PdAg4P2S8 (P-1)
functional: ML-r²SCAN+rVV10
valence band DOS mass: 3.08 m0

ordered Mg0.5Zn1.5IrAs (P3m1)
functional: ML-r2SCAN meta-GGA
single-crystal elastic constant C12: 124 GPa

NdLiO2 (P21/c)
functional: ML-HSE06 hybrid DFT
double refraction: 0.045

Sn4AgRu (I4/mcm)
functional: ML-r2SCAN meta-GGA
unscreened plasma energy (minimum over polarisation directions): 3.05 eV

Na3YbO6H6 (R-3c)
functional: ML-HSE06 hybrid DFT
electronic dipole polarizability: 12.3 Å³ per formula unit

PdZnAuNb (Pmmm)
functional: ML-r2SCAN meta-GGA
reflectivity (450 nm): 47.7 %

In2Na2SeO3 (C2)
functional: ML-r2SCAN meta-GGA
splitting of the top two valence bands: 0.173 eV

ordered Mg0.5Hg0.5As2 (F222)
functional: ML-r²SCAN+rVV10
Debye temperature from the mean lattice vibrational frequency: 298 K